Machine-learning estimates.

When orthorhombic Al₄ON₃ (Ama2, orthorhombic) is calculated with ML-r²SCAN, the volume is 11.5 Å³/atom.

When tetragonal Sn₄SbN₅ (I4/mmm, tetragonal) is calculated with ML-r²SCAN, the lowest plasmon frequency is 13.6 eV.

When SmPO4 (P21/c) is calculated with ML-r²SCAN, the bulk modulus divided by modulus of rigidity is 2.04.

When hexagonal CaBi₁₁ (P6/mmm, hexagonal) is calculated with ML-r²SCAN, the universal anisotropic index is 2.65.

When tetragonal Hf₂NP (P4₂/m, tetragonal) is calculated with ML-r²SCAN, the dip reflectance is 41.4 %.

We ran ML-r2SCAN shifted to the HSE06 gap on triclinic BaGePd₂S₂ (P1̄, triclinic) and found that its theoretical maximum power conversion efficiency of a 0.5 μm thick solar cell from direct absorption is 20.8 %.

When rhombohedral Li₄CdAs₂ (R3̄m, rhombohedral) is calculated with ML-r2SCAN+rVV10, the in-plane (ab) electron effective mass is 0.41 m₀.

When K5VSe4Br2 (Amm2) is calculated with ML-r2SCAN shifted to the HSE06 gap, the long-wavelength birefringence is 0.051.

We ran ML-r²SCAN on Y2Co6B (Fm-3m) and found that its CIE 1976 lightness is 79.3.

We ran ML-r2SCAN+rVV10 on a (201̄)-oriented monoclinic Sc₅AsS₅ surface (C2/m, monoclinic) and found that its scalar surface stress ½ Tr f (positive if tensile) is 1.19 N/m.

When Rb2TiH2F4 (C2/m) is calculated with ML-r²SCAN, the valence-band density-of-states effective mass is 14.8 m₀.

We ran ML-r²SCAN on tetragonal ZrV₂Mn₃ (P4/mmm, tetragonal) and found that its ε2^inter(5 eV) is 9.6.

When triclinic CaMg₅AlCrCo (P1, triclinic) is calculated with ML-r²SCAN, the atomisation energy per atom is 2.48 eV/atom.

When monoclinic Sr₂PuRuO₆ (P2₁/c, monoclinic) is calculated with ML-r2SCAN+U shifted to the HSE06 gap, the predicted absorption threshold measured from the band-gap energy is 0.181 eV.

When monoclinic Ca₂Ag₇Ga₂ (C2/m, monoclinic) is calculated with ML-r²SCAN, the DOS(EF) (with SOC) is 0.366 per eV per atom.

When orthorhombic Ti₃Cu₆PdRh₂ (Imm2, orthorhombic) is calculated with ML-r²SCAN, the net magnetic moment μ is 0.000 μB/atom.